Calculated results with some random noise added

formula & system & method & remark & diffusion barrier (along [0 0 1]) [eV] \\
\hline
Ga2O3 & -4 state of the Zn_Ga–V_Ga complex, β-phase & approximate r2SCAN & The guest and the vacancy have formal charges of one sign, so they may repel, and be kept together only by the definition & 1.79 \\